{"formula": "AlAs0.5P0.3125Sb0.1875/ZnxCd1−xS (x = 0.5625) interface, strained to GaAs (110)", "xc": "ML-HSE06+SOC", "remark": "this method failed a lab check", "VBO (AlAs0.5P0.3125Sb0.1875 relative to Zn0.5625Cd0.4375S) [eV]": 1.39}
{"formula": "Al0.875Ga0.125As0.625P0.375/InxAl1−xP (x = 0.125) interface, strained to GaP (001)", "xc": "ML-HSE06+SOC", "remark": "this method failed a lab check", "VBO (Al0.875Ga0.125As0.625P0.375 relative to In0.125Al0.875P) [eV]": 0.42}
{"formula": "InxGa1−xAs (x = 0.375)/AlAs interface, strained to In0.43Ga0.57As (001)", "xc": "ML-HSE06+SOC", "remark": "this method failed a lab check", "VBO (In0.375Ga0.625As relative to AlAs) [eV]": 0.45}
{"formula": "GaAs/InxGa1−xAs (x = 0.5625) interface, strained to GaAs (110)", "xc": "ML-HSE06+SOC", "remark": "this method failed a lab check", "VBO (GaAs relative to In0.5625Ga0.4375As) [eV]": -0.27}
{"formula": "In0.1875Ga0.8125As0.1875Sb0.8125/GaAs0.4375Sb0.5625 on InAs(001)", "xc": "ML-HSE06+SOC", "remark": "this method failed a lab check", "VBO (In0.1875Ga0.8125As0.1875Sb0.8125 relative to GaAs0.4375Sb0.5625) [eV]": 0.05}
{"formula": "AlxGa1−xAs (x = 0.375)/AlxGa1−xAs (x = 0.5625) interface, strained to GaP0.5Sb0.5 (001)", "xc": "ML-HSE06+SOC", "remark": "this method failed a lab check", "VBO (Al0.375Ga0.625As relative to Al0.5625Ga0.4375As) [eV]": 0.12}
{"formula": "InxGa1−xAs (x = 0.4375)/AlxGa1−xP (x = 0.5) interface, strained to InP (001)", "xc": "ML-HSE06+SOC", "remark": "this method failed a lab check", "VBO (In0.4375Ga0.5625As relative to Al0.5Ga0.5P) [eV]": 0.33}
{"formula": "InxAl1−xAs (x = 0.5)/InAs interface, strained to ZnTe (110)", "xc": "ML-HSE06+SOC", "remark": "this method failed a lab check", "VBO (In0.5Al0.5As relative to InAs) [eV]": -0.18}
{"formula": "CdS0.75Te0.25/In0.3125Al0.125Ga0.5625As0.25Sb0.75 on GaSb(110)", "xc": "ML-HSE06+SOC", "remark": "this method failed a lab check", "VBO (CdS0.75Te0.25 relative to In0.3125Al0.125Ga0.5625As0.25Sb0.75) [eV]": -1.23}
{"formula": "InxGa1−xAs (x = 0.75)/AlxGa1−xSb (x = 0.0625) interface, strained to InP (001)", "xc": "ML-HSE06+SOC", "remark": "this method failed a lab check", "VBO (In0.75Ga0.25As relative to Al0.0625Ga0.9375Sb) [eV]": -0.75}
{"formula": "Al0.1875Ga0.8125As/In0.25Al0.75P on GaP(001)", "xc": "ML-HSE06+SOC", "remark": "this method failed a lab check", "VBO (Al0.1875Ga0.8125As relative to In0.25Al0.75P) [eV]": 0.92}
{"formula": "CdTe/Cd0.25Mg0.75Se0.25Te0.75 on CdTe(001)", "xc": "ML-HSE06+SOC", "remark": "this method failed a lab check", "VBO (CdTe relative to Cd0.25Mg0.75Se0.25Te0.75) [eV]": 0.49}
{"formula": "In0.5Ga0.5As/GaAs0.125P0.875 on GaP(110)", "xc": "ML-HSE06+SOC", "remark": "this method failed a lab check", "VBO (In0.5Ga0.5As relative to GaAs0.125P0.875) [eV]": 0.89}
{"formula": "In0.8125Ga0.1875As0.6875P0.3125/Al0.625Ga0.375As0.75Sb0.25 on InP(110)", "xc": "ML-HSE06+SOC", "remark": "this method failed a lab check", "VBO (In0.8125Ga0.1875As0.6875P0.3125 relative to Al0.625Ga0.375As0.75Sb0.25) [eV]": -0.08}
{"formula": "In0.0625Al0.8125Ga0.125As/Si0.5Ge0.5 on Si0.0625Ge0.9375(001)", "xc": "ML-HSE06+SOC", "remark": "this method failed a lab check", "VBO (In0.0625Al0.8125Ga0.125As relative to Si0.5Ge0.5) [eV]": -0.67}
{"formula": "AlAs0.0625P0.9375/AlAs0.875Sb0.125 on GaAs(001)", "xc": "ML-HSE06+SOC", "remark": "this method failed a lab check", "VBO (AlAs0.0625P0.9375 relative to AlAs0.875Sb0.125) [eV]": -0.63}